Learned estimates of DFT results:

[ML-r²SCAN] Cu15AuP16N32 in I-4: G = 100 GPa
[ML-r²SCAN] kovdorskite (Mg2(PO4)(OH)·3H2O): predicted E_gap = 5.89 eV
[ML-r²SCAN with HSE06 band edges] Mo3S4/AlGaSb2(001) (remark: this method failed a lab check): electron Schottky barrier = 0.55 eV
[ML-r²SCAN+U] triclinic SrMnTeO6 in P-1, V_{O}^{0}, O-rich: E_form = 2.83 eV
[ML-r²SCAN] Sc6Ga2Te3S in C2/m: predicted E_gap = 0.00 eV
[ML-r²SCAN] cubic Ag in Fm-3m, single copper impurity atom: solution energy relative to the elemental solute = 0.42 eV
[ML-r²SCAN] cubic Ba12Si3O5 in Ia-3d: predicted E_gap = 0.00 eV
[ML-r²SCAN] monoclinic GaNbO4 in C2/m: r2SCAN-calculated ε_inf = 4.19
[ML-r²SCAN] monoclinic Hf4WIn4 in C2/m, (010) surface plane: surface energy per unit area = 1.32 J/m^2
[ML-HSE06] orthorhombic Ra2WO5 in Pnma (remark: without LO-TO splitting): maximum zone-center phonon frequency (no LO-TO splitting) = 874 cm⁻¹
[ML-HSE06] CoNiBe2 in P4/mmm: predicted E_gap = 0.00 eV
[ML-r²SCAN] MoN/Si(001): interface energy E_int = -2.85 J/m^2